Properties predicted by machine learning for possibly hypothetical materials (not calculations)

formula, symmetry, method, highest longitudinal phonon frequency at gamma [cm-1]
C4H12N2Al2Ga, "C2/c, #15", ML-r²SCAN+rVV10, 3269